# A fitted model's guesses (not simulated directly)

With ML-r2SCAN with HSE06 band edges, we obtain for VAu2 on 3C-SiC(110) (remark: this method failed a lab check) an electron injection barrier of 0.46 eV.
With ML-r2SCAN with HSE06 band edges, we obtain for MnSi on AlGaAs2(110) (remark: this method failed a lab check) an electron injection barrier of 0.81 eV.
With ML-r2SCAN with HSE06 band edges, we obtain for Pt2Ga3 on BP(001) (remark: this method failed a lab check) an electron injection barrier of 1.30 eV.
With ML-r2SCAN with HSE06 band edges, we obtain for ZrRu2 on AlN(000-1) (remark: this method failed a lab check) an electron injection barrier of 1.41 eV.
Calculations on TiC on GaN(0001) with ML-r2SCAN with HSE06 band edges (remark: this method failed a lab check) yield an electron injection barrier of 1.28 eV.
With ML-r2SCAN with HSE06 band edges, we obtain for RuB2 on 4H-SiC(000-1) (remark: this method failed a lab check) an electron injection barrier of 1.19 eV.
With ML-r2SCAN with HSE06 band edges, we obtain for V3Si on 4H-SiC(000-1) (remark: this method failed a lab check) an electron injection barrier of 1.28 eV.
With ML-r2SCAN with HSE06 band edges, we obtain for Hf5Si3 on Si(001), with segregated Ba (remark: this method failed a lab check) an electron injection barrier of 0.23 eV.
With ML-r2SCAN with HSE06 band edges, we obtain for ScIn3 on Si(111), with Ge segregation (remark: this method failed a lab check) an electron injection barrier of 0.25 eV.
Calculations on Sb on InAlP2(110) with ML-r2SCAN with HSE06 band edges (remark: this method failed a lab check) yield an electron injection barrier of 1.06 eV.
Calculations on HfPt3 on 6H-SiC(0001) with ML-r2SCAN with HSE06 band edges (remark: this method failed a lab check) yield an electron injection barrier of 1.49 eV.
With ML-r2SCAN with HSE06 band edges, we obtain for ScAs on N-terminated diamond(001) (remark: this method failed a lab check) an electron injection barrier of 3.43 eV.
Calculations on NiSb2 on β-Ga2O3(100) with ML-r2SCAN with HSE06 band edges (remark: this method failed a lab check) yield an electron injection barrier of 0.85 eV.
With ML-r2SCAN with HSE06 band edges, we obtain for Pd5In3 on BAs(001) (remark: this method failed a lab check) an electron injection barrier of 1.47 eV.
Calculations on MgAu on InP(110) with ML-r2SCAN with HSE06 band edges (remark: this method failed a lab check) yield an electron injection barrier of 0.35 eV.
With ML-r2SCAN with HSE06 band edges, we obtain for AuCu on ZnS(110) (remark: this method failed a lab check) an electron injection barrier of 1.68 eV.
Calculations on HfIr3 on c-BN(110) with ML-r2SCAN with HSE06 band edges (remark: this method failed a lab check) yield an electron injection barrier of 3.07 eV.
Calculations on Sc3CoC4 on AlGaAs2(001) with ML-r2SCAN with HSE06 band edges (remark: this method failed a lab check) yield an electron injection barrier of 0.63 eV.
With ML-r2SCAN with HSE06 band edges, we obtain for LaIr2 on β-Ga2O3(001) (remark: this method failed a lab check) an electron injection barrier of 0.21 eV.
Calculations on Sr on AlGaN2(0001) with ML-r2SCAN with HSE06 band edges (remark: this method failed a lab check) yield an electron injection barrier of 0.68 eV.
With ML-r2SCAN with HSE06 band edges, we obtain for ScSb on 4H-SiC(0001) (remark: this method failed a lab check) an electron injection barrier of 1.31 eV.
Calculations on RhSn on AlGaN2(000-1) with ML-r2SCAN with HSE06 band edges (remark: this method failed a lab check) yield an electron injection barrier of 2.63 eV.
With ML-r2SCAN with HSE06 band edges, we obtain for CaAu5 on Si(111), with Ir segregation (remark: this method failed a lab check) an electron injection barrier of 0.59 eV.
With ML-r2SCAN with HSE06 band edges, we obtain for Zr3Au on SiGe(001) (remark: this method failed a lab check) an electron injection barrier of 0.42 eV.